ML estimates for materials that may not exist (not simulated directly):

With ML-r2SCAN+rVV10 with HSE06 band edges, we obtain for monolayer SnS on TaN(110) (remark: this method failed a lab check) a barrier height ΦBn of 1.06 eV. Calculations on monolayer HfS₂/Zn(0001) with ML-r2SCAN+rVV10 with HSE06 band edges (remark: this method failed a lab check) yield a barrier height ΦBn of 0.27 eV. Calculations on monolayer BiOBr/NiAl(110) with ML-r2SCAN+rVV10 with HSE06 band edges (remark: this method failed a lab check) yield a barrier height ΦBn of -0.13 eV. Calculations on monolayer phosphorene/Ir(111) with ML-r2SCAN+rVV10 with HSE06 band edges (remark: this method failed a lab check) yield a barrier height ΦBn of 0.39 eV. With ML-r2SCAN+rVV10 with HSE06 band edges, we obtain for monolayer BiOBr/TaN(110) (remark: this method failed a lab check) a barrier height ΦBn of -0.52 eV. With ML-r2SCAN+rVV10 with HSE06 band edges, we obtain for monolayer GaSe on TiN(100) (remark: this method failed a lab check) a barrier height ΦBn of 0.26 eV. Calculations on monolayer PtTe₂/Zn(10-10) with ML-r2SCAN+rVV10 with HSE06 band edges (remark: this method failed a lab check) yield a barrier height ΦBn of 0.70 eV. With ML-r2SCAN+rVV10 with HSE06 band edges, we obtain for monolayer MoSSe (Se side down) on HfTe2 (remark: this method failed a lab check) a barrier height ΦBn of 1.21 eV. Calculations on monolayer WS₂/Ru(11-20) with ML-r2SCAN+rVV10 with HSE06 band edges (remark: this method failed a lab check) yield a barrier height ΦBn of 0.93 eV. Calculations on monolayer SnS on ZrSiSe with ML-r2SCAN+rVV10 with HSE06 band edges (remark: this method failed a lab check) yield a barrier height ΦBn of 1.71 eV. Calculations on monolayer GeS/Rh(110) with ML-r2SCAN+rVV10 with HSE06 band edges (remark: this method failed a lab check) yield a barrier height ΦBn of 0.98 eV. With ML-r2SCAN+rVV10 with HSE06 band edges, we obtain for monolayer antimonene/Sc(0001) (remark: this method failed a lab check) a barrier height ΦBn of 1.05 eV. Calculations on monolayer phosphorene/Pt₃Sn(111) with ML-r2SCAN+rVV10 with HSE06 band edges (remark: this method failed a lab check) yield a barrier height ΦBn of 0.44 eV. With ML-r2SCAN+rVV10 with HSE06 band edges, we obtain for monolayer GeSe/TiS₂ (remark: this method failed a lab check) a barrier height ΦBn of 1.83 eV. With ML-r2SCAN+rVV10 with HSE06 band edges, we obtain for monolayer ZrSe₂/IrTe₂ (remark: this method failed a lab check) a barrier height ΦBn of 0.26 eV. With ML-r2SCAN+rVV10 with HSE06 band edges, we obtain for monolayer SnSe₂/Pt₃Sn(111) (remark: this method failed a lab check) a barrier height ΦBn of 0.01 eV.